Estimates for ideal, clean interfaces

P63mc MoN(10-10) on P4/nmm BiOCl(001)
functional: estimated r2SCAN+rVV10
remark: this method failed a lab check: work of separation
work of interfacial separation: 0.57 J/m^2

NbP(001) on top of MgCN2(01-12)
functional: estimated r2SCAN+rVV10
remark: this method failed a lab check: work of separation
work of interfacial separation: 1.7 J/m^2

Zr5Ge3(10-10) on top of InGaP2(112) [zincblende (110)]
functional: estimated r2SCAN+rVV10
remark: this method failed a lab check: work of separation
work of interfacial separation: 2.69 J/m^2

PdTe(10-10) on top of Ta2Ni(110)
functional: estimated r2SCAN+rVV10
work of interfacial separation: 3.33 J/m^2

YIr2(111) on top of FeSn(0001)
functional: estimated r2SCAN+rVV10
work of interfacial separation: 4.01 J/m^2

YZn(100) on top of Ti5Al2C3(0001)
functional: estimated r2SCAN+rVV10
work of interfacial separation: 3.43 J/m^2

SiC(110) [F-43m] on top of tetragonal GeO2(101)
functional: estimated r2SCAN+rVV10
work of interfacial separation: 3.3 J/m^2

Ti(0001) on top of NaTmS2(10-14)
functional: estimated r2SCAN+rVV10
remark: this method failed a lab check: work of separation
work of interfacial separation: 1.86 J/m^2

BaGeF6(01-12) on top of RbAlF4(111)
functional: estimated r2SCAN+rVV10
work of interfacial separation: 0.6 J/m^2

R-3m PdCoO2(0001) on P6322 BaAl2O4(0001)
functional: estimated r2SCAN+rVV10
remark: this method failed a lab check: work of separation
work of interfacial separation: 2.14 J/m^2

HoRh(111) on top of RuGa2(010)
functional: estimated r2SCAN+rVV10
remark: this method failed a lab check: work of separation
work of interfacial separation: 3.62 J/m^2

ZrNi3(10-11) on top of CaMoO4(101)
functional: estimated r2SCAN+rVV10
remark: this method failed a lab check: work of separation
work of interfacial separation: 2.02 J/m^2